# Predictions of a model fitted to DFT for possibly hypothetical materials (not first-principles results)

With an ML model of a learned potential, we obtain for amorphous As12S9Sb42Te37 a density (d) of 5.72 g/cm³.
With ML-HSE06 + spin-orbit coupling, we obtain for GaP1−xSbx (x = 0.6875)/Al0.25Ga0.75As0.375P0.625 on a (001) AlP0.75Sb0.25 substrate (remark: this method failed a lab check) a valence band offset E_v(GaP0.3125Sb0.6875) − E_v(Al0.25Ga0.75As0.375P0.625) of 1.07 eV.
With ML-r²SCAN+rVV10 with HSE06 band edges, we obtain for LuS(100) (Fm-3m) on a WS2(0001) (P6_3/mmc) substrate (remark: this method failed a lab check) an electron Schottky barrier of 0.40 eV.
Calculations on SrSiAs2 [I-42d] with ML-r²SCAN yield an average lattice thermal conductivity κ_L at 300 K without isotope scattering (Boltzmann transport equation, r2SCAN) of 1.15 W/(m·K).